Surrogate-model predictions

{"formula": "I4/mmm Sr4As2O(001) on P21/m TiS3(001)", "xc": "ML-predicted r2SCAN+rVV10", "work of separation per unit area [J/m^2]": 0.68}
{"formula": "Ta3B2(110)/niobium(110)", "xc": "ML-predicted r2SCAN+rVV10", "work of separation per unit area [J/m^2]": 5.61}
{"formula": "strontium hafnate (010)/Ba2ZnN2(001)", "xc": "ML-predicted r2SCAN+rVV10", "work of separation per unit area [J/m^2]": 2.92}
{"formula": "VIr3(100)/cubic tantalum nitride (100)", "xc": "ML-predicted r2SCAN+rVV10", "work of separation per unit area [J/m^2]": 4.39}
{"formula": "HoRh(111)/tungsten disulfide (0001)", "xc": "ML-predicted r2SCAN+rVV10", "remark": "this method failed a lab check: work of separation", "work of separation per unit area [J/m^2]": 1.3}
{"formula": "Fddd Sc2Te3(001) on Im-3 IrP3(110)", "xc": "ML-predicted r2SCAN+rVV10", "work of separation per unit area [J/m^2]": 1.46}
{"formula": "nickel monoboride (010)/discandium carbide (0001)", "xc": "ML-predicted r2SCAN+rVV10", "work of separation per unit area [J/m^2]": 3.69}
{"formula": "rhenium(0001)/magnesium titanate (10−14) interface", "xc": "ML-predicted r2SCAN+rVV10", "remark": "this method failed a lab check: a work of adhesion's change between two substrates", "interface separation energy [J/m^2]": 1.42}
{"formula": "YCo5(0001)/niobium digermanide (0001)", "xc": "ML-predicted r2SCAN+rVV10", "work of separation per unit area [J/m^2]": 4.26}
{"formula": "P4/mbm Nb3B2(110) on Fm-3m KCl(100)", "xc": "ML-predicted r2SCAN+rVV10", "remark": "this method failed a lab check: work of separation", "work of separation per unit area [J/m^2]": 0.64}
{"formula": "cesium bromide (110)/strontium fluoride (110)", "xc": "ML-predicted r2SCAN+rVV10", "work of separation per unit area [J/m^2]": 0.67}
{"formula": "Pnma TiB(101) on Fddd TiSi2(111)", "xc": "ML-predicted r2SCAN+rVV10", "work of separation per unit area [J/m^2]": 3.73}
{"formula": "indium monotelluride (100)/magnesium oxide (100)", "xc": "ML-predicted r2SCAN+rVV10", "remark": "this method failed a lab check: work of separation", "work of separation per unit area [J/m^2]": 0.42}
{"formula": "Ti8C5(01-12)/aluminum diboride (10-12)", "xc": "ML-predicted r2SCAN+rVV10", "work of separation per unit area [J/m^2]": 3.58}
{"formula": "P-3m1 Ti2O(0001) on P42/mnm RuO2(100)", "xc": "ML-predicted r2SCAN+rVV10", "work of separation per unit area [J/m^2]": 6.98}
{"formula": "t-ZrO2(100)/Sc4C3(110)", "xc": "ML-predicted r2SCAN+rVV10", "work of separation per unit area [J/m^2]": 3.59}